| compound | theory | remark | ideal work of separation [J/m2] |
|---|---|---|---|
| orthorhombic BaZrO3(010) with an Ag3PS4(010) overlayer | ML-r2SCAN+rVV10 | this method failed a lab check | 0.69 |
| Ba2TiSi2O8(100) with a trigonal SiO2(10-11) overlayer | ML-r2SCAN+rVV10 | this method failed a lab check | 2.21 |
| I4/mmm Y2BiO2(001) on Pnma SrZnO2(100), fit 2 | ML-r2SCAN+rVV10 | this method failed a lab check | 1.78 |
| cubic C(111) with a RbErO2(0001) overlayer | ML-r2SCAN+rVV10 | this method failed a lab check | 0.65 |
| Pbcn MgTe2O5(010) on I41/a BaWO4(112), fit 2 | ML-r2SCAN+rVV10 | this method failed a lab check | 0.79 |
| PdS(001) with a PbSe(110) overlayer | ML-r2SCAN+rVV10 | this method failed a lab check | 1.00 |
| rhombohedral InSe(0001) with a Cu2CdSnTe4(001) overlayer | ML-r2SCAN+rVV10 | this method failed a lab check | 0.28 |
| SiGe(110) with a PbSe(100) overlayer | ML-r2SCAN+rVV10 | this method failed a lab check | 0.89 |